# Predictions of a model fitted to DFT for known or invented materials (not simulated directly)

ML-r2SCAN predicts that a neutral Si vacancy in Ti3SiC2 [P63/mmc] (Si-rich) has a total moment difference (final − initial) of 0.00 μ_B.
ML-r2SCAN predicts that a neutral Ir vacancy in Ir [Im-3m] (Ir-rich) has a total moment difference (final − initial) of 0.01 μ_B.
ML-r2SCAN gives a neutral vacancy on the germanium sublattice in triclinic MgCu7Ge32B16 [P1] (Ge-rich) a total moment difference (final − initial) of 0.00 μ_B.
ML-r2SCAN predicts that a neutral vacancy on the strontium sublattice in rhombohedral SrZr4(PO4)6 [R-3] (Sr-rich) has a total moment difference (final − initial) of 1.98 μ_B.
ML-r2SCAN gives a neutral La vacancy in LaLuHf2O7 [Imma] (La-rich) a total moment difference (final − initial) of 1.13 μ_B.
ML-r2SCAN gives a neutral vacancy on the platinum sublattice in cubic Pt3Ge [Pm-3m] (Pt-rich) a total moment difference (final − initial) of 0.00 μ_B.
ML-r2SCAN gives a neutral vacancy on the platinum sublattice in orthorhombic platinum monocarbide [Cmcm] (Pt-rich) a total moment difference (final − initial) of -0.01 μ_B.
ML-r2SCAN gives a neutral vacancy on the oxygen sublattice in rhombohedral PbZrTiSnO6 [R3m] (O-rich) a total moment difference (final − initial) of 0.00 μ_B.
ML-r2SCAN predicts that a neutral vacancy on the sulfur sublattice in monoclinic Mn2GeS3 [Cc] (S-rich) has a total moment difference (final − initial) of 0.01 μ_B.
ML-r2SCAN+rVV10 gives a neutral vacancy on the barium sublattice in monoclinic C2H6BaP8O4 [C2/c] (Ba-rich) a total moment difference (final − initial) of 0.61 μ_B.
ML-r2SCAN gives a neutral Se vacancy in AgZn2GaSe4 [I-42m] (Se-rich) a total moment difference (final − initial) of 0.00 μ_B.
ML-r2SCAN predicts that a neutral vacancy on the boron sublattice in monoclinic ZrIn5B3 [P21/m] (B-rich) has a total moment difference (final − initial) of 0.01 μ_B.
ML-r2SCAN predicts that a neutral vacancy on the palladium sublattice in monoclinic Sc4Ta2Cu15Pd2Au15 [Cm] (Pd-rich) has a total moment difference (final − initial) of 0.00 μ_B.
ML-r2SCAN gives a neutral Hf vacancy in Ni3Hf5 [P21/c] (Hf-rich) a total moment difference (final − initial) of 0.01 μ_B.
ML-r2SCAN+U predicts that a neutral vacancy on the fluorine sublattice in tetragonal Na2CaThF8 [I-4m2] (F-rich) has a total moment difference (final − initial) of 1.00 μ_B.
ML-r2SCAN+U predicts that a neutral Co vacancy in Fe3CoO4 [R-3] (Co-rich) has a total moment difference (final − initial) of 2.17 μ_B.
ML-r2SCAN+rVV10 predicts that a neutral vacancy on the tellurium sublattice in tetragonal Cu2MnSiTe4 [I-42m] (Te-rich) has a total moment difference (final − initial) of 0.00 μ_B.
ML-r2SCAN predicts that a neutral vacancy on the oxygen sublattice in triclinic Ga7CrO12 [P-1] (O-rich) has a total moment difference (final − initial) of 0.00 μ_B.
ML-r2SCAN predicts that a neutral Li vacancy in Li2TiBi2P [I41/amd] (Li-rich) has a total moment difference (final − initial) of 0.01 μ_B.
ML-r2SCAN gives a neutral vacancy on the hafnium sublattice in tetragonal Nb2Hf [P42/mnm] (Hf-rich) a total moment difference (final − initial) of 0.00 μ_B.
ML-r2SCAN predicts that a neutral Si vacancy in Sc5Si4 [P41212] (Si-rich) has a total moment difference (final − initial) of 0.06 μ_B.
ML-r2SCAN gives a neutral vacancy on the iridium sublattice in cubic LaIr [Pm-3m] (Ir-rich) a total moment difference (final − initial) of -0.01 μ_B.
ML-r2SCAN predicts that a neutral O vacancy in Ca3Y4Al4Pb9O24 [P-1] (O-rich) has a total moment difference (final − initial) of 0.00 μ_B.
ML-r2SCAN gives a neutral vacancy on the phosphorus sublattice in tetragonal CaNi2P2 [I4/mmm] (P-rich) a total moment difference (final − initial) of -0.01 μ_B.